the C(111) (diamond type)/CuPd(110) interface was studied in ML-r2SCAN+rVV10 (remark: this method failed a lab check), where its work of separation W_sep equals 1.79 J m⁻².

Within ML-r2SCAN+rVV10, the (041) Au2 Ca2 Te1 surface [Cmmm] is found to have an electron work function of 3.44 eV.

YGe2 [Cmmm] was studied in ML-r2SCAN, where its G-modulus equals 33.8 GPa.

amorphous Al22.6Si18.5O35.4N23.6 was studied in ML-r2SCAN (remark: a learned potential made the glass), where its energy of formation equals -2.21 eV atom⁻¹.

The (01-15) surface of LiVB4 [R3m] was studied in ML-r2SCAN, where its electron work function equals 4.27 eV.

Within ML-r2SCAN, Al1 Mg2 Pd2 Sb1 Y1 [C2/m] is found to have a bulk elastic modulus of 86 GPa.

Within ML-r2SCAN+rVV10, the (551) Ag1 Ba2 O6 Re1 surface [Fm-3m] is found to have a γ_surf of 0.88 J m⁻².

ML WSe2/Ag(100) was studied in ML-r2SCAN+rVV10 with HSE06 band edges (remark: this method failed a lab check), where its n-type barrier height equals 0.59 eV.